crystal	symmetry	theory	static relative permittivity
Na4Ta3NbO12	R3	ML-HSE06	46.2
GeRu2O5	C2/c	ML-r²SCAN	17.9
NaCdInF6	P4_2nm	ML-r²SCAN	5.68
CoC4N6	Pnnm	ML-r²SCAN and HSE06	4.01